Neither calculated nor measured, every value below is a machine-learned model's estimate of what the named method would find. Some random noise has been added.

For antimony on the Si sublattice where C49-TiSi2 meets SiGe(001) (remark: an idealized interface), the ML-r²SCAN interfacial dopant segregation energy is about -0.9 eV.
Q: What is the ML-r²SCAN relaxed interfacial work of separation for NiAl(110) bonded to MoSi2(001) with 4.9 atoms of hydrogen per square nanometre in between (remark: not checked against measurements)? A: 1.63 J/m2.
The value we adopt for the ML-r²SCAN best-site segregation energy of zinc at a site normally held by Si where a-HfO1.22N0.52 meets SiGe(001) (remark: an idealized interface; a learned potential made the glass) is about -0.8 eV.
The ML-r²SCAN result for the dopant segregation energy of an interface between Ag (fcc) and Ge(111) containing substitutional silicon (remark: an idealized interface) is 0.44 eV.
For diamond-cubic Ge (Fd-3m) containing the tungsten interstitial attached to a complex of one vacancy and one Se on adjoining lattice sites, ML-HSE06 gives the interstitial trapping energy (energy before capture minus energy after, neutral charge states throughout) as about 2.70 eV.
For an interstitial silver atom bound to a dopant-vacancy complex of composition Ge4V in diamond cubic silicon (Fd-3m, no. 227) (remark: all defects neutral), the binding energy of the added interstitial at the ML-HSE06 level of theory is 4.0 eV.
For TiN(001) deposited over sulfur at a coverage of 0.50 ML on NiSi2(110) (remark: not checked against measurements), we find the ML-r²SCAN relaxed work of separation (impurity left on the energetically preferred surface) to be 0.67 J/m2.
Next is a gold-on-zirconium substitution paired with an interstitial chlorine atom in zircon-type ZrSiO₄, where ML-HSE06 puts the binding energy (positive if they attract) (between neutral defects) at about 2.6 eV.
Using ML-HSE06, we find that the E_bind for neutral defects (isolated defects minus complex) for N at an interstitial site adjacent to vanadium at an interstitial site in zinc-blende SiGe (alloy in an ordered configuration) is about 2.16 eV.
The value we adopt for the ML-HSE06 binding energy of the complex (positive = bound) for neutral pair from neutral constituents of a Cd dopant on a Ge site next to a Cd dopant on a Si site in zinc blende Si₀.₅Ge₀.₅ (F4̄3m, ordered alloy structure) is 0.88 eV.
